ML-r2SCAN+rVV10 gives a neutral S vacancy in Ag3BiS4 (space group P63/m) (S-rich) a defect formation energy of 0.38 eV. ML-r2SCAN with HSE06 band edges gives Sb on Sn's site in Ba4Sn3O10 (space group I4/mmm) (in the growth that favours it most) (remark: further charges may be stable) a defect formation energy at mid-gap of -1.40 eV. ML-r2SCAN+rVV10 gives Ni(001) on top of ZrC(001) (remark: this method failed a lab check) an ideal work of separation (W_sep) of 3.31 J/m². ML-r2SCAN+rVV10 gives Rb2TeSe2 (space group Cmc21) (remark: without LO-TO splitting) a highest optical phonon frequency at Γ of 208 1/cm. ML-r2SCAN meta-GGA gives Ba12SrCa3Ru8O36 (space group P-3m1) a hole effective mass of 7.8 m_0. ML-r2SCAN meta-GGA predicts that the P impurity in Rh at T = 550 K has a ΔG_seg at grain boundaries of -1.49 eV. ML-r2SCAN meta-GGA predicts that a neutral Sb vacancy in SbPO4 (space group I41/a) (Sb-rich) has a defect formation energy of 5.52 eV. ML-r2SCAN, quasi-harmonic to first order predicts that TiV2O7 (space group #12) has a mean linear thermal expansion coefficient at room temperature from r2SCAN of 5.2 ppm/°C.